Machine-learning estimates, not calculations

## monoclinic hafnium oxide, pair made of Hf-site Y and Hf-site Ni
ML-estimated HSE06 hybrid DFT results
remark: shallow levels aren't counted
transition level above valence band (0/-1): 1.02 eV

## gallium nitride, pair made of Ga-site Sb and N-site F
ML-predicted HSE06 hybrid DFT results
remark: shallow levels aren't counted
transition level above valence band (+2/0): 2.99 eV